Compound	Symmetry	Functional	Distance to the next conduction band of its spin [eV]
MoYAlO6	P4_2nm	ML-r2SCAN+U	0.13
NiMgZnF6	P-31c	ML-r2SCAN+U	0.00
LiMnOF	P3m1	ML-r2SCAN+U	1.97
Mg2Co9O14	R-3	ML-r2SCAN+U	0.03
Ge2NiIrO6	P-1	ML-r²SCAN	0.67
MgCo3Se4	P-43m	ML-r²SCAN	0.07
CrZnMgAsO6	Imma	ML-r2SCAN+U	0.55
Cr8Al7YSb8O48	Cmm2	ML-r2SCAN+U	0.02